Zn0.5Mg0.5S0.625Se0.375/GaAs heterostructure on a (110) GaAs0.1875P0.8125 substrate | ML-HSE06 + spin-orbit coupling | estimated energy gap of Zn0.5Mg0.5S0.625Se0.375 3.17 eV